Properties predicted by machine learning:

When C12H10Br2CdN4S4 (space group P21212, #18) is calculated with ML-HSE, the predicted min. direct gap (incl. SOC) is 3.63 eV.